| Crystal | Theory | Shortest distance across [Å] |
|---|---|---|
| Ca4Sb2O (001) [I4/mmm]/BN (0001) [P6_3/mmc] | ML-r2SCAN+rVV10 | 3.24 |